Approximate values: calculated results with some random noise added.

In this work, the binding energy (positive if they attract) (Ge_Al(-3) + Mg_Al(-1) → Ge_Al–Mg_Al(-4)) for Ge on Al's site next to Mg on Al's site in alpha-Al2O3 (R-3c) (remark: some electrons of Ge_Al–Mg_Al(-4) may be the host's own; some electrons of Ge_Al(-3) may be the host's own) at the approximate HSE level is -0.98 eV.
In this work, the binding energy (positive if they attract) (S_C(0) + C_i(-1) → S_C–C_i(-1)) for S on C's site next to interstitial C in 4H-SiC (P63mc) (remark: S_C–C_i(-1) has rearranged away from the named sites) at the approximate HSE level is about 2.34 eV.
Approximate r²SCAN | Mg in place of Ge or Si at the interface of Ge on Si(110) (1.59×10¹⁴ per cm²) | energy relative to the main interface site (in place of Si, in the second atomic layer of Si) | 0.88 eV
Modelling Si-site S at the junction of amorphous Ti0.62Si0.38 with Si (sample no. 2, layer 1, site no. 1, local environment: 2 Ti, 5 Si) with approximate HSE06 + SOC, one finds that the shift of the electron barrier is about -0.07 eV.
The approximate r²SCAN value of the conduction band offset (Al0.25Ga0.75As less GaAs) for the interface of Al0.25Ga0.75As on GaAs(001) is about 0.2 eV.
In this work, the upper bound on the migration barrier (within the (1 0 0) plane) for Zn migration by the vacancy mechanism in NiSi (Pnma, orthorhombic, on Ni's site, paired with a vacancy of Ni) at the approximate r²SCAN level is 2.22 eV.
Checked the approximate dielectric-dependent hybrid + SOC electron barrier from the first layer into the second for the β-Ga2O3/β-Al0.5In0.25Ga1.25O3 heterojunction (substrate: β-Al0.5Ga1.5O3(001)) and got about 0.27 eV.
